# ML estimates

| compound | symmetry | method | phonon cutoff frequency [cm-1] |
|---|---|---|---|
| LaAgZnAs2 | P3m1 | ML-r2SCAN meta-GGA | 208 |